| Compound | Symmetry | Case | Functional | Remark | Result |
|---|---|---|---|---|---|
| K$_2$(H$_6$TeO$_6$)(NO$_3$)$_2$·2H$_2$O | P2$_1$/c | - | ML-r2SCAN and HSE06 | - | electronic permittivity 2.29 |
| β-Al$_{1.25}$In$_{0.25}$Ga$_{0.5}$O$_3$/β-Al$_x$In$_{1-x}$GaO$_3$ (x = 0.75) interface, pseudomorphic on β-AlGaO$_3$(001) | - | - | an ML model of a dielectric-dependent hybrid + spin-orbit coupling | this method failed a lab check | electron barrier from the first layer into the second -0.24 eV |
| Sn$_2$GeMo$_3$O$_{12}$ | Pnma | - | ML-r2SCAN, quasi-harmonic to first order | - | mean linear thermal expansion at 300 K by r2SCAN 10.7 10⁻⁶/K |
| Li2MgZnAsPO8 | P-1 | - | ML-r2SCAN+U+rVV10 | - | bulk modulus 91 GPa |
| P$\bar{3}$m1 CaI$_2$(0001) with a Fm$\bar{3}$m Co$_2$MnSn(111) overlayer | - | - | ML-r2SCAN+rVV10 with HSE06 band edges | this method failed a lab check | electron barrier 0.71 eV |
| ReNbB$_3$ | Cmcm | - | ML-GGA-PBEsol | - | bulk modulus 331 GPa |
| TiHf$_2$Te$_4$ | C2/m | - | ML-HSE | - | estimated band gap 0.00 eV |
| GaAs$_{1-x}$P$_x$ (x = 0.375)/ZnS$_{0.25}$Se$_{0.4375}$Te$_{0.3125}$ interface, pseudomorphic on GaAs(001) | - | - | ML-HSE06 + spin-orbit coupling | this method failed a lab check | hole barrier from the first layer into the second 0.32 eV |
| amorphous Al$_{0.7}$Ba$_{0.19}$Sr$_{0.11}$O$_{0.81}$N$_{0.36}$ | - | - | ML-r2SCAN+rVV10 | a learned potential made the glass | density 3.89 g/cm³ |
| Ga$_3$AlMg | P2$_1$/c | - | ML-r²SCAN | - | estimated band gap 0.00 eV |
| Fd$\bar{3}$m Co$_3$O$_4$(100) deposited on P$\bar{3}$m1 BaMg$_2$P$_2$(0001) | - | - | ML-r2SCAN+rVV10 with HSE06 band edges | - | valence offset (film less substrate) -1.25 eV |
| amorphous Zr$_{30}$Co$_{15}$Ti$_{13}$Si$_{42}$ (at.%) | - | - | ML-r²SCAN | a learned potential made the glass | formation energy -0.59 eV/atom |
| In$_x$Al$_{1-x}$As (x = 0.5)/AlSb interface, pseudomorphic on InAs(001) | - | - | ML-HSE06 + spin-orbit coupling | this method failed a lab check | hole barrier from the first layer into the second -0.37 eV |
| amorphous Si79Ta21 oxide | - | - | ML-r²SCAN | a learned potential made the glass | formation energy -2.93 eV/atom |
| Bi$_2$In$_6$Sr | C2/m | - | ML-r2SCAN+rVV10 | - | formation energy -0.20 eV per atom |
| La$_2$Ca$_2$S$_5$ | Pbca | - | ML-r²SCAN | - | mean lattice thermal conductivity with one isotope of each element at 300 K by the Boltzmann equation in r2SCAN 1.65 W/(m K) |
| Sc$_{12}$Bi$_{11}$SbO$_{36}$ | P1 | - | ML-r²SCAN | - | bulk modulus 88 GPa |
| Pd(111) on top of V-terminated V$_3$Si(111) (A15 structure) | - | - | ML-r2SCAN+rVV10 | this method failed a lab check | work of separation 4.75 J/m² |
| ZrSeS | P3m1 | (11-20) surface | ML-r2SCAN+rVV10 | - | surface energy 0.79 J/m² |
| ML WSSe (S side down)/Ag(111) interface | - | - | ML-r2SCAN+rVV10 | - | unrelaxed work of separation 0.65 J/m² |
| Nb$_3$Ti$_4$Mg$_2$GeSe$_6$N$_8$ | P$\bar{1}$ | - | ML-HSE | - | estimated band gap 0.00 eV |
| InNaTeS | I$\bar{4}$2d | - | ML-r²SCAN | - | electronic permittivity by r2SCAN 5.25 |
| Mg$_3$TiNi$_2$As$_2$Au | P4/nmm | - | ML-r²SCAN | - | bulk modulus 103 GPa |
| orthorhombic magnesium copper oxide (MgCuO2) | Cmmm | (151) slab | ML-r²SCAN | - | ionization energy 4.56 eV |